{"formula": "CaAg in contact with aluminum antimonide (110)", "xc": "ML-r2SCAN", "interfacial energy per unit area (γ_int) [J/m^2]": -0.76}
{"formula": "titanium diboride in contact with AlGaN2(0001)", "xc": "ML-r2SCAN", "interfacial energy per unit area (γ_int) [J/m^2]": 0.79}
{"formula": "pentamagnesium digallide in contact with gallium nitride (000-1)", "xc": "ML-r2SCAN", "interfacial energy per unit area (γ_int) [J/m^2]": 0.79}
{"formula": "HfSn in contact with Ga2AsSb(110)", "xc": "ML-r2SCAN", "interfacial energy per unit area (γ_int) [J/m^2]": 0.30}
{"formula": "YRh2 in contact with AlGaAs2(001)", "xc": "ML-r2SCAN", "interfacial energy per unit area (γ_int) [J/m^2]": 0.13}
{"formula": "Sc3In in contact with InAlAs2(110)", "xc": "ML-r2SCAN", "interfacial energy per unit area (γ_int) [J/m^2]": -1.11}
{"formula": "dimolybdenum boride in contact with aluminum nitride (10-10)", "xc": "ML-r2SCAN", "interfacial energy per unit area (γ_int) [J/m^2]": 2.94}
{"formula": "V2B3 in contact with O-terminated diamond(111)", "xc": "ML-r2SCAN", "interfacial energy per unit area (γ_int) [J/m^2]": -4.05}
{"formula": "Ta3Au on InGaP2(001)", "xc": "ML-r2SCAN", "interfacial energy per unit area (γ_int) [J/m^2]": 0.26}
{"formula": "Mg2Cu on Ge(001)", "xc": "ML-r2SCAN", "interfacial energy per unit area (γ_int) [J/m^2]": 0.46}
{"formula": "osmium dioxide in contact with germanium(111)", "xc": "ML-r2SCAN", "interfacial energy per unit area (γ_int) [J/m^2]": -1.53}
{"formula": "Rh2Si in contact with In2AsP(110)", "xc": "ML-r2SCAN", "interfacial energy per unit area (γ_int) [J/m^2]": 0.83}